Within ML-r²SCAN, Ni$_3$AuSn$_6$ (R$\bar{3}$m, No. 166) is found to have a predicted electronic band gap of 0.00 eV. Within ML-r2SCAN+rVV10, TaCr2Se6 (P-3m1) (remark: without LO-TO splitting) is found to have a maximum zone-center phonon frequency (no LO-TO splitting) of 292 cm-1. Within ML-r2SCAN+rVV10, amorphous germanium-antimony-tellurium (40 at.% Ge, 25 at.% Sb and 35 at.% Te) (remark: a learned potential made the glass) is found to have an energy of formation of 0.10 eV/atom. titanium-scandium-boron amorphous alloy (61 at.% Ti, 9 at.% Sc and 30 at.% B) was studied in ML-r²SCAN (remark: a learned potential made the glass), where its gravimetric density equals 4.23 g/cm3.